Machine-learning estimates, not calculations

[surrogate r²SCAN+rVV10] Pm-3m TbZn(111) on P63mc CdSe(0001)B (remark: this method failed a lab check: work of separation): work of separation = 2.46 J/m²
[surrogate r²SCAN+rVV10] Fm-3m Pb(111)/P6₃/mmc Sc₂O₂S(0001) interface (remark: this method failed a lab check: work of separation): work of separation = 0.5 J/m²
[surrogate r²SCAN+rVV10] Fd-3m YNi₂(100)/Pm-3m TbZn(100) interface: work of separation = 3.34 J/m²
[surrogate r²SCAN+rVV10] I222 Ag₂BaSnS₄(100)/R-3m CdCN₂(01-12) interface: work of separation = 0.46 J/m²